Calculated results with some random noise added

## elemental silicon, C<sub>i</sub>–O<sub>i</sub> complex
approximate HSE06 hybrid DFT results
(+1/0) thermodynamic transition level above the valence band edge: 0.54 eV

## bulk 2H-tungsten(IV) selenide in No. 194, Co<sub>i</sub> migration, q = 0, unpaired electrons: 1
approximate r2SCAN meta-GGA results
remark: At the lowest form or the saddle a carrier is only weakly bound, and spreads over much of the supercell
migration barrier in the (0 0 1) plane: 1.21 eV

## 4H-carborundum, S<sub>C</sub>–C<sub>i</sub> complex
approximate HSE06 hybrid DFT results
remark: S_C–C_i(-1) has rearranged away from the named sites
E<sub>b</sub> (isolated defects minus complex) for (S<sub>C</sub>-C<sub>i</sub>)[−1] from S<sub>C</sub>[0] + C<sub>i</sub>[−1]: 2.33 eV

## beta-gallium sesquioxide in No. 12, Hf<sub>Ga</sub>–Hf<sub>Ga</sub> complex
approximate HSE06 hybrid DFT results
E<sub>b</sub> (isolated defects minus complex) for Fermi level in the middle of the gap: 0.14 eV

## cadmium(II) telluride, Ag<sub>Cd</sub>–v<sub>Te</sub> complex
approximate HSE06 hybrid DFT results
E<sub>b</sub> (isolated defects minus complex) for neutral pair from neutral constituents: 1.2 eV

## rhombohedral yttrium oxide fluoride in No. 166, Cr<sub>i</sub> migration, q = +3, unpaired electrons: 3
approximate r2SCAN meta-GGA results
remark: r2SCAN's barrier changed by +0.56 eV from the smaller supercell to the larger, so it may not be converged in the cell's size; In r2SCAN the search met a form with two or more host atoms on other elements' sites, 2.6 eV under the path's top
migration barrier in the (0 0 1) plane: 3.55 eV

## indium gallium zinc oxide in No. 10, Li<sub>Zn</sub>–v<sub>In</sub> complex, ordered alloy phase
approximate HSE06 hybrid DFT results
remark: Li_Zn–v_In(-4) may not be converged; Li_Zn–v_In can rearrange into a lower defect
(−3/−4) thermodynamic transition level above the valence band edge: 2.08 eV

## diamond-cubic carbon in No. 227, In<sub>i</sub> migration, q = +1
approximate r2SCAN meta-GGA results
remark: In r2SCAN a form with the displaced host atom further from the guest, or the host further rearranged, lies up to 0.6 eV below the lowest compact form; At the highest saddle the closed shell isn't the lowest electronic state; If the spin changes on the way, to 2 unpaired electrons, the barrier in r2SCAN could be as low as 4.68 eV; If the spin changes on the way, to 2 unpaired electrons, the barrier in HSE06 could be as low as 4.81 eV
migration energy (E<sub>m</sub>) for three-dimensional transport: 4.76 eV

## gallium monoarsenide, migration of the Al<sub>Ga</sub>–v<sub>Ga</sub> pair, q = -3
approximate r2SCAN meta-GGA results
migration energy (E<sub>m</sub>) for three-dimensional transport: 1.86 eV

## monoclinic HfO2 in P21/c, Sn on Hf's site next to Ti on Hf's site
approximate HSE06 hybrid DFT results
E<sub>b</sub> (isolated defects minus complex) for neutral pair from neutral constituents: -0.11 eV

## diamond-cubic Ge in Fd-3m, C on Ge's site next to N on Ge's site
approximate HSE06 hybrid DFT results
E<sub>b</sub> (isolated defects minus complex) for (C<sub>Ge</sub>-N<sub>Ge</sub>)[−1] from C<sub>Ge</sub>[0] + N<sub>Ge</sub>[−1]: 0.19 eV

## bixbyite diindium trioxide in No. 206, Si<sub>In</sub>–O<sub>i</sub> complex
approximate HSE06 hybrid DFT results
E<sub>b</sub> (isolated defects minus complex) for (Si<sub>In</sub>-O<sub>i</sub>)[+3] from Si<sub>In</sub>[+1] + O<sub>i</sub>[+2]: 0.18 eV

## argutite (germanium(IV) oxide), v<sub>O</sub>
approximate HSE06 hybrid DFT results
(+2/0) thermodynamic transition level above the valence band edge: 2.67 eV

## zinc monoxide, Sb<sub>i</sub> migration, q = +3
approximate r2SCAN meta-GGA results
remark: In r2SCAN a form with the displaced host atom further from the guest, or the host further rearranged, lies up to 0.3 eV below the lowest compact form
migration barrier in the (0 0 1) plane: 0.55 eV

## monoclinic zirconium(IV) oxide in No. 14, N<sub>O</sub>–Ta<sub>Zr</sub> complex
approximate HSE06 hybrid DFT results
E<sub>b</sub> (isolated defects minus complex) for Fermi level at the conduction band minimum: 0.31 eV

## β-trisilicon tetranitride, v<sub>N</sub>–H<sub>i</sub> complex
approximate HSE06 hybrid DFT results
remark: the host may rearrange around v_N–H_i(0)
E<sub>b</sub> (isolated defects minus complex) for (v<sub>N</sub>-H<sub>i</sub>)[0] from v<sub>N</sub>[−1] + H<sub>i</sub>[+1]: 3.01 eV

## zinc monoselenide, Cl<sub>Se</sub>–H<sub>i</sub> complex
approximate HSE06 hybrid DFT results
E<sub>b</sub> (isolated defects minus complex) for neutral pair from neutral constituents: 2.26 eV

## Rh in Fm-3m, Ag migration by the vacancy mechanism, fcc, on Rh's site, paired with a vacancy of Rh
approximate r2SCAN meta-GGA results
migration energy (E<sub>m</sub>) for three-dimensional transport: 2.13 eV

## HfSiO4 in I41/amd, B on Si's site next to La on Hf's site
approximate HSE06 hybrid DFT results
E<sub>b</sub> (isolated defects minus complex) for Fermi level in the middle of the gap: -0.43 eV

## rhombohedral lanthanum aluminium oxide, Sr<sub>La</sub>–H<sub>i</sub> complex
approximate HSE06 hybrid DFT results
E<sub>b</sub> (isolated defects minus complex) for Fermi level at the valence band maximum: 0 eV

## WC-type tantalum(III) nitride in No. 187, migration of the S<sub>N</sub>–v<sub>N</sub> pair
approximate r2SCAN meta-GGA results
migration barrier in the (0 0 1) plane: 4.89 eV

## alpha-quartz SiO2 in P3221, Sn on Si's site next to Zr on Si's site
approximate HSE06 hybrid DFT results
E<sub>b</sub> (isolated defects minus complex) for neutral pair from neutral constituents: -0.29 eV

## ordered Hf<sub>0.5</sub>Zr<sub>0.5</sub>O<sub>2</sub> in No. 7, C<sub>O</sub>–Mg<sub>Hf</sub> complex, ordered alloy phase
approximate HSE06 hybrid DFT results
E<sub>b</sub> (isolated defects minus complex) for Fermi level at the conduction band minimum: -1.54 eV

## disilicon dinitride oxide in No. 36, C<sub>N</sub>–N<sub>O</sub> complex
approximate HSE06 hybrid DFT results
E<sub>b</sub> (isolated defects minus complex) for (C<sub>N</sub>-N<sub>O</sub>)[+1] from C<sub>N</sub>[0] + N<sub>O</sub>[+1]: 0.65 eV